Rough figures, taken from calculations and perturbed at random

With approximate HSE, we obtain for the tin–zinc complex (SnGa–ZnGa) in gallium arsenide (GaAs) a binding energy (Sn_Ga• + Zn_Ga′ → (Sn_Ga-Zn_Ga)×, positive if bound) of 0 eV.

Calculations on the carbon–nitrogen complex (CO–NO) in alpha-alumina with approximate HSE yield a trap level Et − Ev (+1/0) of 3.36 eV.

Calculations on the calcium–tin complex (CaGa–SnGa) in β-gallium oxide (space group C2/m, no. 12) with approximate HSE yield a trap level Et − Ev (+1/0) of 0.06 eV.

Calculations on the vacancy–hydrogen complex (V_C–H_i) in 4H-silicon carbide (space group P6_3mc, no. 186) with approximate HSE yield a binding energy (V_C• + H_i′ → (V_C-H_i)×, positive if bound) of 2.44 eV.